# Machine-learning estimates for possibly hypothetical materials (not calculations)

[ML-r2SCAN+rVV10] Hg2ZnSe2S [Pc]: isotopically pure average lattice thermal conductivity at 300 K (r2SCAN, BTE) = 0.49 W/m·K